Output of a DFT surrogate for possibly hypothetical materials.

When the Y-Ni-Al compound Y2Ni3Al9 in C2/c is calculated with ML-r2SCAN, the E_f is -0.60 eV atom⁻¹. We ran ML-r2SCAN on a Sr3W gate electrode on a-Al2O3 (remark: a learned potential made the glass) and found that its work per unit area to separate the interface without relaxation is 2.55 J/m2. When Bi(0001) on SrO(110) (rock salt structure) is calculated with ML-r2SCAN+rVV10 (remark: this method failed a lab check), the ideal work of separation is 0.73 J/m2. When the (111) surface of Ba4GaSi3 in Pmm2 is calculated with ML-r2SCAN, the electron work function is 2.33 eV. We ran ML-r2SCAN+rVV10 on As2Te2Se(0001) (R-3m) covered by GeO2(10-10) (P3_121) (remark: this method failed a lab check) and found that its ideal work of separation is 0.46 J/m2. When the (101) face of potassium scandium tin oxide (K2Sc2SnO6) in C2/m is calculated with ML-r2SCAN+U, the VBM depth below vacuum is 5.00 eV. When Ba2YSc2Ni4RhO13 in P4mm is calculated with ML-r2SCAN+U, the E_f is -2.35 eV atom⁻¹. When Ca migration by the interstitial mechanism in Ca2ZrSiO6 in I4mm (charge: 2, path: the easiest) is calculated with ML-r2SCAN on a learned potential's paths, the E_m is 0.47 eV. We ran ML-r2SCAN+U on francium zinc hafnium fluoride (Fr2Zn3HfF12) in R-3m and found that its predicted energy gap is 5.43 eV. When the ZnTe–Cd0.875Mg0.125S0.25Se0.75 heterointerface (substrate: ZnTe(110)) is calculated with ML-HSE06 with spin–orbit coupling (remark: this method failed a lab check), the conduction band discontinuity ΔE_c (positive if higher in Cd0.875Mg0.125S0.25Se0.75) is -1.29 eV. When the interface between HfGa3 and Si(110) is calculated with ML-r2SCAN with HSE06 band edges (remark: this method failed a lab check), the electron injection barrier is 0.45 eV. When BaYbHf2O6 in Pmn21 (at 300 K) is calculated with ML-r2SCAN, the lattice thermal conductivity without isotope scattering is 3.7 W/(m K). When amorphous Ge17Sb13As10Se60 is calculated with ML-HSE06 (remark: a learned potential made the glass), the predicted energy gap excluding band tails is 2.18 eV. We ran ML-r2SCAN on PtIn2 on ZnO(000-1) and found that its interfacial energy is 1.24 J/m2. When Ca4CuAs in P4/mmm is calculated with ML-r2SCAN, the E_f is -0.51 eV atom⁻¹. When barium indium fluoride (BaIn2F12) in P1 is calculated with ML-HSE06, the predicted energy gap is 4.15 eV. When melt-quenched amorphous S62Ga30Ge8 is calculated with an ML model of a learned potential, the mass per unit volume is 3.13 g cm⁻³. When the (20-1) face of lithium barium arsenide (Li3BaAs2) in C2/m is calculated with ML-r2SCAN, the VBM depth below vacuum is 2.54 eV. We ran ML-r2SCAN on the Sr-La-Zn-Ga compound Sr10La2Zn3Ga9 in Cmmm and found that its plasma frequency is 2.57 eV. When Zr on ZnO(0001) is calculated with ML-r2SCAN, the interfacial energy is -6.85 J/m2. We ran ML-r2SCAN+rVV10 on CuZn(110) on SnO(001) (litharge structure) (remark: this method failed a lab check) and found that its ideal work of separation is 0.92 J/m2. We ran an ML model of a dielectric-dependent hybrid with spin–orbit coupling on the BaSn0.25Ti0.75O3–NaTa0.5Sb0.5O3 heterointerface (substrate: BaTiO3(001)) (remark: this method failed a lab check) and found that its conduction band discontinuity ΔE_c (positive if higher in NaTa0.5Sb0.5O3) is 0.81 eV. We ran ML-r2SCAN on AgAl on amorphous SiO2 (remark: a learned potential made the glass) and found that its work per unit area to separate the interface without relaxation is 0.35 J/m2. We ran ML-r2SCAN on the (10-11) face of Ca-Cd compound CaCd2 in P6/mmm and found that its electron work function is 3.28 eV. When melt-quenched amorphous SiO2-BaO-B2O3 (molar ratio 60.4:29.7:9.9) is calculated with ML-r2SCAN+rVV10 (remark: a learned potential made the glass), the ΔE_form is -3.02 eV atom⁻¹. We ran ML-r2SCAN+rVV10 on HgMg2S3 in Cc (remark: without LO-TO splitting) and found that its highest optical phonon frequency at Γ is 358 cm⁻¹. When the (101) surface of Ba5Ga6O14 in P21/c is calculated with ML-r2SCAN, the VBM depth below vacuum is 4.81 eV. When C5H5BiO4 in C2/m is calculated with ML-r2SCAN+rVV10, the effective mass of holes is 2.60 m_0. We ran ML-r2SCAN+U and PBEsol+U on MnCu3Si4O10 in P42/mnm and found that its low-frequency dielectric constant is 6.9. When the AlP–InAs0.625P0.375 heterointerface (substrate: GaSb(110)) is calculated with ML-HSE06 with spin–orbit coupling (remark: this method failed a lab check), the conduction band discontinuity ΔE_c (positive if higher in InAs0.625P0.375) is -0.30 eV. We ran ML-HSE06 on silver at the tellurium position in IrSbTe in P2_13 (remark: further charges may be stable) and found that its trap level E_t − E_v (0/1+) is 0.24 eV. We ran ML-r2SCAN on a-Fe76Co18As3Mg3 (remark: a learned potential made the glass) and found that its ΔE_form is 0.07 eV atom⁻¹.